Estimates for ideal, clean interfaces

cubic HfMo$_2$(110) on orthorhombic Co$_2$Si(100) by surrogate r2SCAN+rVV10 -> work of separation 5.81 J/m²
I4/mmm OsAl2(110) on Pmc21 AlInN2(100) [wurtzite (11-20)] by surrogate r2SCAN+rVV10 -> work of separation 2.32 J/m²
cubic Au(100) on tetragonal Ta$_4$N$_5$(100) by surrogate r2SCAN+rVV10 -> work of separation 2.33 J/m²
tetragonal Sr$_2$Nb$_5$O$_9$(001) on rhombohedral CsGeI$_3$(11$\bar{2}$0) by surrogate r2SCAN+rVV10 (remark: this method failed a lab check: work of separation) -> work of separation 0.67 J/m²
P6/mmm NbAu2(11-20) on Fd-3m Ge(100) by surrogate r2SCAN+rVV10 (remark: this method failed a lab check: work of separation) -> work of separation 2.27 J/m²
orthorhombic Cu$_3$Al(001) on cubic CoSi$_2$(111) by surrogate r2SCAN+rVV10 -> work of separation 2.67 J/m²
I4/mmm Bi2O2Se(112) on R-3m RbSmO2(10-11) by surrogate r2SCAN+rVV10 -> work of separation 0.88 J/m²
orthorhombic Pd$_7$Se$_4$(110) on hexagonal GaN(10$\bar{1}$0) by surrogate r2SCAN+rVV10 (remark: this method failed a lab check: work of separation) -> work of separation 1.68 J/m²
rhombohedral KErTe$_2$(10$\bar{1}$1) on cubic VFeSb(110) by surrogate r2SCAN+rVV10 -> work of separation 0.87 J/m²
orthorhombic OsSb$_2$(010) on hexagonal AlN(10$\bar{1}$0) by surrogate r2SCAN+rVV10 -> work of separation 1.27 J/m²
P63/mmc Ti2GaN(0001) on R-3c Ga2O3(01-12) by surrogate r2SCAN+rVV10 (remark: this method failed a lab check: work of separation) -> work of separation 4.22 J/m²
orthorhombic Ta$_5$B$_6$(111) on tetragonal SnF$_4$(001) by surrogate r2SCAN+rVV10 (remark: this method failed a lab check: work of separation) -> work of separation 1.85 J/m²